Machine-learning estimates, not calculations

| formula | theory | remark | result |
|---|---|---|---|
| Pm-3m Pd3Sn(100) on P63/mcm Sc5Ge3(10-10) | ML-r²SCAN+rVV10 | - | work per unit area to separate the interface into two free surfaces 4 J/m^2 |
| Fd-3m TiW (100) [bcc (100)] on Fm-3m Li3Sb (100) | ML-r²SCAN+rVV10 | this method failed a lab check: work of separation | work per unit area to separate the interface into two free surfaces 1.6 J/m^2 |
| I-42m Zr3GeO8 (101) on Immm RbO (011) | ML-r²SCAN+rVV10 | - | work per unit area to separate the interface into two free surfaces 1.3 J/m^2 |
| Im-3m W (111) on R-3m Ba3As2O8 (0001) | ML-r²SCAN+rVV10 | this method failed a lab check: work of separation | work per unit area to separate the interface into two free surfaces 0.8 J/m^2 |
| Pm-3m ScAl3 (100) on Cmcm CaAg (001) | ML-r²SCAN+rVV10 | - | work per unit area to separate the interface into two free surfaces 2 J/m^2 |
| P-3m1 PtSe2 (0001) on P42/mnm RuO2 (110) | ML-r²SCAN+rVV10 | - | work per unit area to separate the interface into two free surfaces 0.5 J/m^2 |
| P63/mmc Ti2GaC(0001) on P63/mcm Y5Si3(0001) | ML-r²SCAN+rVV10 | - | work per unit area to separate the interface into two free surfaces 3.1 J/m^2 |
| I4/mmm TiGa3 (112) on Fd-3m LuIr2 (100) | ML-r²SCAN+rVV10 | - | work per unit area to separate the interface into two free surfaces 4.1 J/m^2 |
| Pnma Ca3SiO (001) on Pnma CaTiO3 (001) | ML-r²SCAN+rVV10 | - | work per unit area to separate the interface into two free surfaces 1 J/m^2 |
| film of Tl (0001) on RhSi (001) (FeSi type) | ML-r²SCAN+rVV10 | this method has passed no lab check, and failed one on pairs that react | reversible work per unit area to separate the interface into two free surfaces 1.5 J/m^2 |
| I4/mmm Ba4Sb2O (101) on Pmc21 AlGaN2 (110) [wurtzite (10-10)] | ML-r²SCAN+rVV10 | - | work per unit area to separate the interface into two free surfaces 1.4 J/m^2 |
| Cmcm Hf3AlN (001) on Pm-3m Pd3Sn (111) | ML-r²SCAN+rVV10 | - | work per unit area to separate the interface into two free surfaces 3.4 J/m^2 |
| P-62m Pt2Ge(10-11) on P42/mnm RuIn3(001) | ML-r²SCAN+rVV10 | this method failed a lab check: work of separation | work per unit area to separate the interface into two free surfaces 2.5 J/m^2 |
| P63/mmc Ti2AlN (0001) on P312 SrGeTeO6 (0001) | ML-r²SCAN+rVV10 | this method failed a lab check: work of separation | work per unit area to separate the interface into two free surfaces 0.5 J/m^2 |
| P63/mmc Tb (10-10) on P42/n Nb3Si (100) | ML-r²SCAN+rVV10 | - | work per unit area to separate the interface into two free surfaces 3.2 J/m^2 |
| film of Co (0001) on SiO2 (100) (rutile structure) | ML-r²SCAN+rVV10 | this method failed a lab check: a work of adhesion's change between two substrates | reversible work per unit area to separate the interface into two free surfaces 0.6 J/m^2 |
| Fd-3m ZnAl2O4 (110) on F-43m BAs (110) | ML-r²SCAN+rVV10 | - | work per unit area to separate the interface into two free surfaces 1.7 J/m^2 |
| Fm-3m Ag(111) on Fm-3m SrTe(100) | ML-r²SCAN+rVV10 | this method failed a lab check: work of separation | work per unit area to separate the interface into two free surfaces 0.7 J/m^2 |
| Pnma SrHfO3(010) on Pm-3m KTaO3(110) | ML-r²SCAN+rVV10 | - | work per unit area to separate the interface into two free surfaces 1.3 J/m^2 |
| P4/mmm TiAlN2(001) [rock salt (100)] on R-3m AgInO2(01-12) | ML-r²SCAN+rVV10 | this method failed a lab check: work of separation | work per unit area to separate the interface into two free surfaces 1.9 J/m^2 |
| C2/m Ta2Te3 (20-1) on F-43m CdS (110) | ML-r²SCAN+rVV10 | this method failed a lab check: work of separation | work per unit area to separate the interface into two free surfaces 0.3 J/m^2 |
| P21/m Nb2Se3 (10-1) on P4/mbm V3B2 (201) | ML-r²SCAN+rVV10 | - | work per unit area to separate the interface into two free surfaces 1.9 J/m^2 |
| R-3m B6P (01-12) on Cmc21 Ge2ON2 (100) | ML-r²SCAN+rVV10 | - | work per unit area to separate the interface into two free surfaces 3.5 J/m^2 |
| Pnma Ru2Si (100) on P6/mmm VB2 (10-12) | ML-r²SCAN+rVV10 | - | work per unit area to separate the interface into two free surfaces 5.1 J/m^2 |
| film of K (110) on CoSi2 (111) (fluorite type) | ML-r²SCAN+rVV10 | this method has passed no lab check, and failed one on pairs that react | reversible work per unit area to separate the interface into two free surfaces 1.3 J/m^2 |
| P63/mcm Zr5Si3 (10-10) on Fm-3m HoS (100) | ML-r²SCAN+rVV10 | - | work per unit area to separate the interface into two free surfaces 2.1 J/m^2 |
| Im-3m Li (100) on I4/mcm TiSb2 (110) | ML-r²SCAN+rVV10 | - | work per unit area to separate the interface into two free surfaces 1.7 J/m^2 |
| Fm-3m BaTe (100) on Fm-3m AgCl (100) | ML-r²SCAN+rVV10 | - | work per unit area to separate the interface into two free surfaces 0.7 J/m^2 |
| P4/nmm ZrSiSe (001) on P42/mnm IrO2 (100) | ML-r²SCAN+rVV10 | - | work per unit area to separate the interface into two free surfaces 0.9 J/m^2 |
| P63/mmc LiNbO2 (0001) on I-42d CuGaS2 (101) | ML-r²SCAN+rVV10 | - | work per unit area to separate the interface into two free surfaces 0.7 J/m^2 |
| I4/mmm In(001) on Pm-3m Ba3SnO(100) | ML-r²SCAN+rVV10 | - | work per unit area to separate the interface into two free surfaces 1.4 J/m^2 |
| I41/a BaMoO4 (001) on P4/nmm AgLaOS (102) | ML-r²SCAN+rVV10 | - | work per unit area to separate the interface into two free surfaces 0.9 J/m^2 |